Values estimated by a neural network for real and hypothetical materials

As1 Ca1 Sb1 Sr1 Zn1 [Cmc2$_1$]; ML-r2SCAN (remark: without LO-TO splitting); highest zone-center phonon 239 cm-1
Ca3VCu3 [Cmcm]; ML-r2SCAN (remark: without LO-TO splitting); highest zone-center phonon 261 cm-1
Ag3 Sb1 Se4 [Pmn2$_1$]; ML-r2SCAN (remark: without LO-TO splitting); highest zone-center phonon 234 cm-1
potassium neptunium oxide (K$_5$NpO$_6$) [C2/m]; ML-r2SCAN (remark: without LO-TO splitting); highest zone-center phonon 644 cm-1